Please note that all values here are machine-learned estimates of the indicated method's results, not actual calculations or measurements. Some random noise has been added.

Based on surrogate r2SCAN, the interfacial segregation energy (energy at the preferred interface site, taking the semiconductor interior as zero) for Cl at an interstitial site at the interface of SiGe(001) with an overlayer of amorphous Nb0.9Ti0.1O2.45 (remark: an idealized interface; a learned potential made the glass) is estimated at about -5.1 eV.
Our surrogate r2SCAN estimate of the segregation energy (final minus initial energy as the dopant leaves the semiconductor interior for the best interface site) for Be substituting for Ge at the interface between LaSi and Ge(001) (remark: an idealized interface) is -0.90 eV.
The short answer is that the surrogate r2SCAN dopant segregation energy (positive if the dopant prefers the semiconductor interior to every interface site) for an interface between Ta2Si and Si(001) containing an interstitial Ag atom (remark: an idealized interface) is about -1.6 eV.
Entry for interstitial Mo at the Sr5Ge3/Ge(110) interface (remark: an idealized interface): surrogate r2SCAN segregation energy per atom (most stable interface position minus a position inside the semiconductor) = -2.4 eV.
